Sr2Zr7Ni3As9 in P-3m1
functional: ML-r²SCAN
estimated band gap: 0.00 eV

AgSbO3/PbTiO3 on LSAT(001)
functional: an ML model of a dielectric-dependent hybrid+SOC
remark: this method failed a lab check
electron barrier from the first layer into the second: 1.89 eV